Surrogate-model predictions

Formula & Theory & Remark & Separation work [J/m²] \\
\hline
Pnma TiSi(110) on I-43d Bi4Si3O12(110) & estimated r2SCAN+rVV10 & this method failed a lab check: work of separation & 1.69 \\
film of Pd$_{2}$Si(11$\bar{2}$1) on Ti(10$\bar{1}$0) & estimated r2SCAN+rVV10 & - & 4.18 \\
film of tetragonal MoO$_{2}$(001) on Sr$_{2}$Ge(100) & estimated r2SCAN+rVV10 & this method failed a lab check: work of separation & 1.65 \\
Pm-3m CuAu3(100) on I4/mcm Ta2B(001) & estimated r2SCAN+rVV10 & - & 4.63 \\
film of CuInSe$_{2}$(101) on Sc$_{2}$Si$_{2}$O$_{7}$(010) & estimated r2SCAN+rVV10 & - & 0.59 \\
film of Mo$_{2}$C(111) on GdTaO$_{4}$(11$\bar{1}$) & estimated r2SCAN+rVV10 & this method failed a lab check: work of separation & 1.94 \\
Cmmm Ta5B6(010) on P42/mnm MnF2(100) & estimated r2SCAN+rVV10 & this method failed a lab check: work of separation & 1.46 \\
film of Be(10$\bar{1}$1) on LaMg$_{2}$(110) & estimated r2SCAN+rVV10 & - & 2.23 \\